We used a machine-learned model to estimate what the named method would give for every value below; these are not calculations or measurements. Some random noise has been added.

Estimated HSE06 | the Sn_Zn-Sb_Se associate in zinc-blende ZnSe (F-43m, No. 216) | E_bind for neutral defects (positive if bound) | 3.14 eV
Estimated r2SCAN predicts the segregation energy per dopant atom for the Pd interstitial at an interface site in the Pb (fcc)/Si(110) stack (remark: an idealized interface) to be -1.7 eV.
For H on Si's site next to Y on Si's site in zinc-blende SiGe (F-43m, an ordered alloy), estimated HSE06 gives the binding energy (positive if they attract) (between neutral defects) as 2.2 eV.
For Zr_Ge-Se_Ge in zinc-blende SiGe (F-43m, alloy with ordered site occupancy), estimated HSE06 gives the pairing energy (neutral pair from neutral constituents, > 0 is attractive) as about 1.2 eV.
